About these data: all values are estimated by a machine-learned model of the named method and are neither calculated nor measured. Some random noise has been added.

With the estimated r2SCAN functional, the work of separation for Fe(110)/NiGe(210) (MnP structure) with H impurities at 3.0e14 cm⁻² between film and substrate (remark: not checked against measurements) works out to 3.1 J/m².
For the CuAu(101)/MoO2(-101) (tugarinovite structure) interface with Ti at a dose of 8.3e14 cm^-2 (remark: not checked against measurements), the relaxed work of separation (cost per unit area of detaching the film, with the impurity on the more favourable face) expected from estimated r2SCAN is about 1.5 J/m2.
Q: What is the estimated r2SCAN separation energy per unit area (after relaxation, impurity kept on the side that minimizes the energy) for TiAl(101) on Ti-ended Mn5Si3-type Ti5Si3(10-11) with 0.89 ML of O between them (remark: not checked against measurements)? A: 2.2 J/m².
For a film of CuAu(101) on anti-CdI2-type Ta2C(01-11) with F at 3/4 monolayer coverage at the interface (remark: this method has passed no lab check, and failed one on pairs that react), the estimated r2SCAN+rVV10 relaxed interfacial work of separation is 0.3 J/m2.
